Machine-learning estimates

Crystal	Method	Remark	Work of separation [J/m²]
stack of two HfSiTe4 monolayers	ML-r2SCAN+rVV10	this method failed a lab check	0.336
stack of two HfO5 monolayers	ML-r2SCAN+rVV10	this method failed a lab check	0.379
stack of two AlOBr monolayers	ML-r2SCAN+rVV10	this method failed a lab check	0.224
bilayer CuBiTe2Se6 (group 148)	ML-r2SCAN+rVV10	this method failed a lab check	0.336
stack of two ThSeTe monolayers	ML-r2SCAN+rVV10	this method failed a lab check	0.278
stack of two TcBr3 monolayers	ML-r2SCAN+rVV10	this method failed a lab check	0.226
stack of two Ta2CS2 monolayers	ML-r2SCAN+rVV10	this method failed a lab check	0.385
stack of two TaFe2Te3 monolayers	ML-r2SCAN+rVV10	this method failed a lab check	0.340